A machine-learned model estimated all of the following values to approximate the stated functional; they are not calculations or measurements. Some random noise has been added.

For the impurity-modified work of separation for the Ir(111)/ZrO2(-111) (baddeleyite structure) boundary decorated with 4.5e14 H atoms per square centimetre (remark: this method failed a lab check: a work of adhesion's change between two substrates), the surrogate r2SCAN+rVV10 value is 1.16 J/m².
The surrogate r2SCAN value of the work of separation after relaxation for the Pb(001)/FeSi-type RhSi(110) interface with an amount of H equivalent to 1.44 ML (remark: not checked against measurements) is 0.04 J/m².
For the interface between Tl(0001) and TaC(001) (rock salt structure) containing F impurities at 3.0e14 cm⁻² (remark: not checked against measurements), we find the surrogate r2SCAN work of separation (relaxed, with the impurity staying on whichever surface gives the lower energy) to be 0.68 J/m².
The surrogate r2SCAN data give the film-substrate work of separation (including relaxation, with the impurity remaining on the surface where it is more stable) for TaN-ended Ta2N(-12-11) (ε-Fe2N structure) covered first with 5.9e14 atoms/cm² of N and then with Li(110) (remark: not checked against measurements) as 1.7 J/m².
The surrogate r2SCAN+rVV10 value of the work of adhesion (energy per area to part the interface into relaxed surfaces, leaving the impurity where the energy is lower) for an overlayer of Au(111) on LaGaO3(010) (orthorhombic perovskite structure) with S at an areal density of 13.3 nm^-2 at the buried interface (remark: this method failed a lab check: a work of adhesion's change between two substrates) is 0.3 J/m².
For the Cu(111)/rhombohedral trifluoride-type AlF3(01-12) boundary decorated with 4.2e14 atoms/cm² of P (remark: this method failed a lab check: a work of adhesion's change between two substrates), surrogate r2SCAN+rVV10 gives the relaxed separation work as about 0.8 J/m2.
For the TiN(001)/CrB-type VB(111) interface after the addition of an amount of H equivalent to 0.58 ML (remark: not checked against measurements), the work of separation (relaxed separated slabs minus the joined interface, per unit area, with the impurity on its preferred side) expected from surrogate r2SCAN is 0.3 J/m².
We report the surrogate r2SCAN+rVV10 relaxed film-substrate work of separation for ZrO2(-111) (baddeleyite structure) covered first with 2.3 Zr atoms per square nanometre and then with Ru(0001) (remark: this method failed a lab check: a work of adhesion's change between two substrates) as about 1.8 J/m².
Result for Zn(0001) bonded to ζ-Fe2N-type W2C(101) with H impurities at 3.5e14 cm⁻² in between (remark: this method has passed no lab check, and failed one on pairs that react), surrogate r2SCAN+rVV10 level, relaxed work of adhesion: 2.01 J/m2.
The table lists the surrogate r2SCAN relaxed separation work (lower of the values for leaving the impurity on the film or on the substrate) for Bi2O3(010) (bismite structure) covered first with Cl at 0.56 monolayer coverage and then with Ir(001) (remark: not checked against measurements) as 0.13 J/m².
Using surrogate r2SCAN, we find that the work of separation for the W(110)-on-rock salt-type ZrC(001) interface carrying 13.6 atoms of O per square nanometre (remark: not checked against measurements) is 0.7 J/m2.
Checked the surrogate r2SCAN relaxed work of separation for TiN(001) deposited over H at a coverage of 0.58 ML on TaN-ended Ta2N(11-21) (ε-Fe2N structure) (remark: not checked against measurements) and got 0.8 J/m².
The short answer is that the surrogate r2SCAN relaxed interfacial work of separation for an interface holding a sheet density of 7.2e14 P atoms per cm² between Al(001) and Al2O3(0001) (corundum structure) (remark: not checked against measurements) is 1.03 J/m2.
Note that the surrogate r2SCAN work of separation (relaxed separated slabs minus the joined interface, per unit area, with the impurity on its preferred side) for Al(111) deposited over 3.4e14 atoms/cm² of S on Nb-ended aluminium diboride-type NbB2(0001) (remark: not checked against measurements) is 2.0 J/m².
Here the relaxed separation work (lower of the values for leaving the impurity on the film or on the substrate) for the Au(001)/delafossite-type PtCoO2(01-12) interface after the addition of an amount of F equivalent to 0.90 ML (remark: not checked against measurements) is given by surrogate r2SCAN as 1.48 J/m².
